Formula; Symmetry; Functional; Remark; Result
amorphous Si–Ca–B–O–N (29.6 at.% Si, 6.8 at.% Ca, 5.9 at.% B, 23.7 at.% O and 34.1 at.% N); -; ML-r2SCAN with HSE06's shift; "a learned potential made the glass; this method failed a lab check"; estimated Eg (Tauc) 4.9 eV
BiNiF₅ (bismuth nickel fluoride); C2/c; ML-hybrid DFT (HSE06); -; ε_inf 2.6
C₁₀H₇ClN₄O₇; P1̄; ML-r2SCAN+rVV10; without LO-TO splitting; highest Γ-point phonon frequency 3134 cm^-1
AgNbO₃–LaScO₃ heterointerface on SrTiO₃(001); -; an ML model of a dielectric-dependent hybrid + SOC; this method failed a lab check; barrier height for electrons going from the first layer to the second layer 3.2 eV
NaAlS₂ (sodium aluminum sulfide); R3̄m; ML-DFT (r2SCAN); -; G 42 GPa
amorphous Si₀.₈Sc₀.₂S₁.₆₃N₀.₁₈/ML WSe₂ gate stack; -; ML-r2SCAN with hybrid band edges; "a learned potential made the glass; this method failed a lab check"; barrier height for electrons going from the semiconductor to the insulator 1.1 eV
AcLa₉Gd₂O₁₈ (actinium lanthanum gadolinium oxide); Aem2; ML-r2SCAN0; without LO-TO splitting; highest Γ-point phonon frequency 571 cm^-1
LuTiSbO₆; P3̄1c; ML-DFT (r2SCAN); -; bulk elastic modulus 170 GPa